Calculated results with some random noise added

{"compound": "wurtzite GaN", "space_group": "P63mc", "system": "Mn on Ga's site next to S on N's site", "method": "approximate HSE06", "(+2/+1) level measured from the valence band maximum [eV]": 0.3}
{"compound": "C", "space_group": "Fd-3m", "system": "Mg_C substitutional defect directly beside the H_i defect", "method": "approximate HSE06", "remark": "at or just beyond a band edge in HSE06", "transition level above valence band (+2/+1) [eV]": -0.19}
{"compound": "cubic CaF2", "system": "1NN complex of an empty F lattice site with Na at a site normally held by Ca", "method": "approximate HSE06", "position of the -1/-2 level above the VBM [eV]": 9.79}
{"compound": "diamond cubic Si", "system": "nearest-neighbor pair of a Cr atom at an interstitial site and Sn in place of one Si atom", "method": "approximate HSE06", "binding energy (positive if they attract) (between neutral defects) [eV]": 0.45}